These calculated values have been blurred a little, so none is exact

Formula & Symmetry & Case & Functional & Remark & Result \\
\hline
α-Al2O3 & - & Hf_Al substitutional defect adjacent to the F_O substitutional defect & approximate HSE06 & some electrons of F_O–Hf_Al(-3) may be the host's own; some electrons of Hf_Al(-2) may be the host's own & binding energy of the -3 complex 2.89 eV \\
bulk 2H-MoS2 & - & nearest-neighbour configuration of a single Mo vacancy and substitutional F on the S site & approximate HSE06 & - & pair binding energy at total charge 0 2.28 eV \\
wurtzite GaN & P63mc & P_N substitutional defect next to a single N interstitial & approximate HSE06 & - & ε(+1/0) above the valence band maximum 1.69 eV \\
β-Si3N4 & - & complex of Ge substituting for Si and a V_N vacancy & approximate HSE06 & - & neutral-state association energy 1.27 eV \\